Estimated by a model fitted to DFT

formula & symmetry & system & theory & result \\
\hline
Si-I & - & Li-Na pair (Li$_{\mathrm{i}}$–Na$_{\mathrm{i}}$) & ML-predicted HSE06 & binding energy (positive = bound) for Fermi energy at mid-gap -0.33 eV \\
diamond (C) & - & B-H pair (B$_{\mathrm{C}}$–H$_{\mathrm{i}}$) & ML-estimated HSE06 & binding energy (positive = bound) for Fermi energy at mid-gap 0.96 eV \\
monoclinic ZrO2 & P21/c & vacancy of O next to interstitial F & ML-predicted HSE06 & binding energy (positive = bound) for V$_{\mathrm{O}}^{+2}$ + F$_{\mathrm{i}}^{-1}$ → (V$_{\mathrm{O}}$-F$_{\mathrm{i}}$)$^{+1}$ 1.62 eV \\
InGaZnO4 & P2/m & B on Ga's site next to Se on O's site, an ordered alloy & ML-predicted HSE06 & binding energy (positive = bound) for B$_{\mathrm{Ga}}^{0}$ + Se$_{\mathrm{O}}^{+2}$ → (B$_{\mathrm{Ga}}$-Se$_{\mathrm{O}}$)$^{+2}$ 1.2 eV \\